A fitted model's guesses for materials that may not exist

With ML-DFT (r2SCAN), we obtain for NaLi2Pb3 (P6/mmm) an elastic constant C11 of 47 GPa.
Calculations on tetragonal AgPt4Pd4 (I4/mmm) with ML-DFT (r2SCAN) yield an elastic constant C12 of 135 GPa.